compound & symmetry & case & functional & remark & result \\
\hline
LaGaO₃/LaScO₃ heterojunction, pseudomorphic on SrZr₀.₂₅Hf₀.₇₅O₃(001) & - & - & an ML model of a dielectric-dependent hybrid + SOC & this method failed a lab check & hole barrier from the first layer into the second 0.10 eV \\
(Ga₂O₃)₀.₁₇₆(ZnO)₀.₃₀₆(SiO₂)₀.₂₇₁(WO₃)₀.₂₄₇ glass & - & - & ML-r2SCAN+rVV10 & a learned potential made the glass & density 4.77 g/cm³ \\
amorphous Ta52Al48 oxynitride with 18% N & - & - & ML-r²SCAN & a learned potential made the glass & formation energy -2.61 eV/atom \\
ScGe₂Se₂ & No. 129 & (113) face & ML-r²SCAN & - & surface energy 0.37 J/m² \\